# Estimates from a network trained on simulations for known or invented materials

ML-r²SCAN+rVV10 predicts that Ba$_{5}$Ca$_{3}$O (101) (P4/mmm) has an E$_{surf}$ of 0.4 J m-2.

ML-r²SCAN+rVV10 with HSE06 band edges gives the beryllium(10-10) (P6$_{3}$/mmc)/barium metasilicate (001) (P2$_{1}$2$_{1}$2$_{1}$) interface (remark: this method failed a lab check) a barrier height Φ$_{Bn}$ of 1.5 eV.

ML-r²SCAN predicts that Mg$_{2}$Zr$_{3}$C$_{2}$O$_{3}$ (P3m1) has a shear elastic modulus of 116 GPa.

ML-r²SCAN+rVV10 with HSE06 band edges gives the monolayer arsenene/lead(111) interface (remark: this method failed a lab check) a barrier height Φ$_{Bn}$ of 0.6 eV.

ML-r²SCAN+rVV10 gives iridium(001) bonded to molybdenum disilicide (001) (remark: this method failed a lab check) an interface separation energy of 5.5 J m-2.

an ML model of the study of a defect (r²SCAN, against HSE06's band edges) gives interstitial H in InAlN2 (Pna21) (remark: further charges may be stable) a defect formation energy E$_{f}$ (E$_{F}$ at midgap, most favorable chemical potentials) of 0.8 eV.

ML-r²SCAN+rVV10 with HSE06 band edges gives the monolayer MoSi$_{2}$N$_{4}$/iridium(110) interface (remark: this method failed a lab check) a barrier height Φ$_{Bn}$ of 0.3 eV.

ML-r²SCAN predicts that amorphous Se95Sr5 oxide (remark: a learned potential made the glass) has a formation energy per atom of -1.5 eV atom⁻¹.

ML-r²SCAN+rVV10 with HSE06 band edges predicts that the monolayer germanium selenide/titanium(10-10) interface (remark: this method failed a lab check) has a barrier height Φ$_{Bn}$ of 0.9 eV.

ML-r²SCAN+U predicts that the neutral O vacancy in Sr$_{2}$MgGeO$_{6}$ (P-1) (under oxygen-rich conditions) has an energy of formation of 0.5 eV.

ML-r²SCAN predicts that YPdMg$_{2}$ (Cmcm) has a compression modulus of 64 GPa.

ML-r²SCAN with HSE06 band edges predicts that interstitial Sb in K$_{5}$SbO$_{5}$ (C2) (Δμ at the growth limit of lowest defect ΔH$_{f}$) (remark: further charges may be stable) has a defect formation energy with E$_{F}$ halfway between the VBM and CBM of 2.4 eV.

ML-r²SCAN+rVV10 predicts that Cu$_{3}$Au(111) bonded to niobium disilicide (11−21) (remark: this method failed a lab check) has an interface separation energy of 2.9 J m-2.

ML-r²SCAN+rVV10 with HSE06 band edges gives the monolayer WSSe (Se side down)/titanium disulfide interface (remark: this method failed a lab check) a barrier height Φ$_{Bn}$ of 2.0 eV.

ML-r²SCAN+rVV10 with HSE06 band edges gives the zirconium nitride (100) (Fm-3m)/potassium aurate (001) (Pmmm) interface (remark: this method failed a lab check) a barrier height Φ$_{Bn}$ of 1.5 eV.

ML-r²SCAN gives GaPO$_{4}$ (I-4) a high-frequency dielectric constant ε$_{∞}$ (r2SCAN) of 2.4.

ML-r²SCAN+U+rVV10 gives Mn$_{5}$CsBr$_{12}$ (I-43m) a formation energy from the elements of -1.2 eV atom⁻¹.

ML-r²SCAN predicts that crystalline NbTiN$_{2}$ in contact with hafnium silicate (remark: a learned potential made the glass) has a work of adhesion W$_{ad}$ for rigid separation of 1.1 J m-2.

ML-HSE06 predicts that melt-quenched amorphous SiMgSrO$_{x}$ (Si:Mg:Sr = 66:29:5) (remark: a learned potential made the glass) has an estimated band gap including tail states of 5.5 eV.

ML-r²SCAN+rVV10 predicts that CsTlSiSe$_{3}$ (C2/m) has a compression modulus of 17 GPa.

ML-r²SCAN predicts that MnW$_{2}$Se$_{4}$ (C2/m) has a conduction-band effective mass of 1.2 m_e.

ML-HSE06+SOC predicts that the In$_{x}$Ga$_{1-x}$As (x = 0.5625)/Si$_{0.71875}$Ge$_{0.25}$Sn$_{0.03125}$ interface grown on Si$_{0.59}$Ge$_{0.41}$(001) (remark: this method failed a lab check) has a conduction band lineup (Si$_{0.71875}$Ge$_{0.25}$Sn$_{0.03125}$ measured from In$_{0.5625}$Ga$_{0.4375}$As) of 0.1 eV.

ML-r²SCAN gives vanadium monoboride/aluminum phosphide (110) an interface energy E$_{int}$ of 2.2 J m-2.

ML-r²SCAN gives ZnCr$_{2}$S$_{4}$ (Fd-3m) (temperature: 300 K) a lattice thermal conductivity without isotope scattering of 23 W m-1 K-1.

ML-r²SCAN predicts that Sc$_{7}$Sn$_{2}$S$_{2}$ (010) (Imm2) has a WF of 3.5 eV.

ML-r²SCAN+U predicts that O and Ni on each other's sites in NiRe2O8 (P213) (charge: 0) has an E$_{f}$ (close antisite pair) of 5.5 eV.

ML-r²SCAN+rVV10 predicts that BaAu$_{2}$P$_{4}$(111) (Fddd) grown on cuprous oxide (111) (Pn-3m) (remark: this method failed a lab check) has a work of separation per unit area of 1.5 J m-2.

ML-r²SCAN gives IrPd$_{4}$Ga (C2/m) a compression modulus of 201 GPa.

ML-r²SCAN gives amorphous Hf42Zr24Ta23Pb11 oxide (remark: a learned potential made the glass) a low-frequency dielectric constant of 21.

ML-r²SCAN gives NaB$_{3}$SO$_{7}$ (P2$_{1}$/c) an estimated energy band gap of 5.5 eV.

ML-r²SCAN+rVV10 predicts that tin(110) (I4$_{1}$/amd) grown on LaMg$_{3}$(110) (Fm-3m) (remark: this method failed a lab check) has a work of separation per unit area of 1.9 J m-2.

ML-HSE06 gives a N-for-O substitution in CaTc(BO$_{3}$)$_{2}$ (R-3) (remark: further charges may be stable) a (+1/0) defect level above the top of the valence band of 0.8 eV.